Q: What does ML-r²SCAN with HSE06's shift give for amorphous gallium boron aluminum oxide (Ga₀.₃₉B₀.₃₉Al₀.₂₂O₁.₅) (remark: a learned potential made the glass; this method failed a lab check)?
A: The estimated Tauc gap is 4.79 eV.

Q: What does ML-r²SCAN with HSE06's shift give for amorphous Ge–Se–S (8 at.% Ge, 57 at.% Se and 35 at.% S) (remark: a learned potential made the glass; this method failed a lab check)?
A: The estimated Tauc gap is 1.79 eV.

Q: What does ML-r²SCAN with HSE06's shift give for amorphous AlSiON (43.9 at.% Al, 1.4 at.% Si, 27.4 at.% O and 27.4 at.% N) (remark: a learned potential made the glass; this method failed a lab check)?
A: The estimated Tauc gap is 4.21 eV.

Task: estimate the ML-r²SCAN with HSE06's shift result for amorphous zirconium tantalum strontium oxide (Ta/(Zr+Ta+Sr) = 0.35, Sr/(Zr+Ta+Sr) = 0.12) (remark: a learned potential made the glass; this method failed a lab check).
Answer: estimated Tauc gap 4.93 eV

Task: estimate the ML-r²SCAN with HSE06's shift result for amorphous La–Ge–Se (18 at.% La, 18 at.% Ge and 64 at.% Se) (remark: a learned potential made the glass; this method failed a lab check).
Answer: estimated Tauc gap 2.01 eV

Q: What does ML-r²SCAN with HSE06's shift give for amorphous AlSiON (29.6 at.% Al, 13.3 at.% Si, 29.1 at.% O and 28 at.% N) (remark: a learned potential made the glass; this method failed a lab check)?
A: The estimated Tauc gap is 4.74 eV.

Task: estimate the ML-r²SCAN with HSE06's shift result for amorphous hafnium yttrium aluminum oxide (Y/(Hf+Y+Al) = 0.34, Al/(Hf+Y+Al) = 0.22) (remark: a learned potential made the glass; this method failed a lab check).
Answer: estimated Tauc gap 5.62 eV

Q: What does ML-r²SCAN with HSE06's shift give for amorphous La41Al28Ca16B15 oxide (remark: a learned potential made the glass; this method failed a lab check)?
A: The estimated Tauc gap is 5.60 eV.

Q: What does ML-r²SCAN with HSE06's shift give for amorphous aluminum bismuth magnesium oxide (Bi/(Al+Bi+Mg) = 0.37, Mg/(Al+Bi+Mg) = 0.14) (remark: a learned potential made the glass; this method failed a lab check)?
A: The estimated Tauc gap is 3.74 eV.

Q: What does ML-r²SCAN with HSE06's shift give for amorphous zirconium silicon titanium oxide (Zr₀.₆₇Si₀.₂₇Ti₀.₀₆O₂) (remark: a learned potential made the glass; this method failed a lab check)?
A: The estimated Tauc gap is 4.79 eV.

Q: What does ML-r²SCAN with HSE06's shift give for amorphous Ge37As16Se47 (remark: a learned potential made the glass; this method failed a lab check)?
A: The estimated Tauc gap is 1.05 eV.

Task: estimate the ML-r²SCAN with HSE06's shift result for amorphous Ge–As–Te–Se (14 at.% Ge, 39 at.% As, 5 at.% Te and 42 at.% Se) (remark: a learned potential made the glass; this method failed a lab check).
Answer: estimated Tauc gap 1.29 eV

Q: What does ML-r²SCAN with HSE06's shift give for amorphous Ge–As–Te–Se (25 at.% Ge, 25 at.% As, 44 at.% Te and 6 at.% Se) (remark: a learned potential made the glass; this method failed a lab check)?
A: The estimated Tauc gap is 0.67 eV.

Q: What does ML-r²SCAN with HSE06's shift give for amorphous Al54Nb25Ca21 oxide (remark: a learned potential made the glass; this method failed a lab check)?
A: The estimated Tauc gap is 4.69 eV.

Task: estimate the ML-r²SCAN with HSE06's shift result for amorphous Al46Si42Pd12 oxynitride with 35% N (remark: a learned potential made the glass; this method failed a lab check).
Answer: estimated Tauc gap 3.86 eV

Task: estimate the ML-r²SCAN with HSE06's shift result for amorphous Ge–Te–Se (30 at.% Ge, 61 at.% Te and 9 at.% Se) (remark: a learned potential made the glass; this method failed a lab check).
Answer: estimated Tauc gap 0.59 eV

Task: estimate the ML-r²SCAN with HSE06's shift result for amorphous TaYON (31.7 at.% Ta, 5.2 at.% Y, 15.1 at.% O and 48 at.% N) (remark: a learned potential made the glass; this method failed a lab check).
Answer: estimated Tauc gap 2.98 eV

Q: What does ML-r²SCAN with HSE06's shift give for amorphous aluminum silicon bismuth oxide (Si/(Al+Si+Bi) = 0.14, Bi/(Al+Si+Bi) = 0.07) (remark: a learned potential made the glass; this method failed a lab check)?
A: The estimated Tauc gap is 4.98 eV.

Q: What does ML-r²SCAN with HSE06's shift give for amorphous aluminum boron oxide (Al₀.₅₈B₀.₄₂O₁.₅) (remark: a learned potential made the glass; this method failed a lab check)?
A: The estimated Tauc gap is 6.50 eV.

Task: estimate the ML-r²SCAN with HSE06's shift result for amorphous SiYON (26.2 at.% Si, 12.9 at.% Y, 39 at.% O and 21.9 at.% N) (remark: a learned potential made the glass; this method failed a lab check).
Answer: estimated Tauc gap 4.82 eV

Task: estimate the ML-r²SCAN with HSE06's shift result for amorphous Ga–Ge–Se–S (29 at.% Ga, 14 at.% Ge, 49 at.% Se and 8 at.% S) (remark: a learned potential made the glass; this method failed a lab check).
Answer: estimated Tauc gap 1.62 eV

Task: estimate the ML-r²SCAN with HSE06's shift result for amorphous S81Ba19 oxide (remark: a learned potential made the glass; this method failed a lab check).
Answer: estimated Tauc gap 6.47 eV

Task: estimate the ML-r²SCAN with HSE06's shift result for amorphous tantalum silicon zirconium oxide (Si/(Ta+Si+Zr) = 0.34, Zr/(Ta+Si+Zr) = 0.21) (remark: a learned potential made the glass; this method failed a lab check).
Answer: estimated Tauc gap 5.02 eV

Q: What does ML-r²SCAN with HSE06's shift give for amorphous B34Co27Si21In18 oxide (remark: a learned potential made the glass; this method failed a lab check)?
A: The estimated Tauc gap is 4.34 eV.

Task: estimate the ML-r²SCAN with HSE06's shift result for amorphous HfAlZrON (27.5 at.% Hf, 7.9 at.% Al, 2.3 at.% Zr, 44.3 at.% O and 18.1 at.% N) (remark: a learned potential made the glass; this method failed a lab check).
Answer: estimated Tauc gap 3.76 eV

Task: estimate the ML-r²SCAN with HSE06's shift result for amorphous SiAlYON (24.9 at.% Si, 7 at.% Al, 7 at.% Y, 41.5 at.% O and 19.5 at.% N) (remark: a learned potential made the glass; this method failed a lab check).
Answer: estimated Tauc gap 5.06 eV

Q: What does ML-r²SCAN with HSE06's shift give for amorphous boron hafnium lanthanum zirconium oxide (Hf/(B+Hf+La+Zr) = 0.32, Zr/(B+Hf+La+Zr) = 0.09, La/(B+Hf+La+Zr) = 0.08) (remark: a learned potential made the glass; this method failed a lab check)?
A: The estimated Tauc gap is 5.85 eV.

Q: What does ML-r²SCAN with HSE06's shift give for amorphous Hf91Y5Si4 oxynitride with 34% N (remark: a learned potential made the glass; this method failed a lab check)?
A: The estimated Tauc gap is 3.60 eV.

Q: What does ML-r²SCAN with HSE06's shift give for amorphous zirconium lutetium lead oxide (Lu/(Zr+Lu+Pb) = 0.38, Pb/(Zr+Lu+Pb) = 0.07) (remark: a learned potential made the glass; this method failed a lab check)?
A: The estimated Tauc gap is 4.56 eV.

Q: What does ML-r²SCAN with HSE06's shift give for amorphous Ge16Ag25Se39Te20 (remark: a learned potential made the glass; this method failed a lab check)?
A: The estimated Tauc gap is 0.72 eV.

Q: What does ML-r²SCAN with HSE06's shift give for amorphous NbYHfON (19.8 at.% Nb, 11.4 at.% Y, 6.9 at.% Hf, 24.8 at.% O and 37.1 at.% N) (remark: a learned potential made the glass; this method failed a lab check)?
A: The estimated Tauc gap is 2.93 eV.

Q: What does ML-r²SCAN with HSE06's shift give for amorphous Ta57Ti36Si7 oxide (remark: a learned potential made the glass; this method failed a lab check)?
A: The estimated Tauc gap is 4.34 eV.